- tetragonal Ba10Sb4O3 (I4/mmm, tetragonal): ML-r²SCAN+rVV10 inverse volume compressibility 42 GPa
- hexagonal PdScCo4In2 (P-6m2, hexagonal): ML-DFT-r2SCAN ε2^inter(1.25 eV) 30.3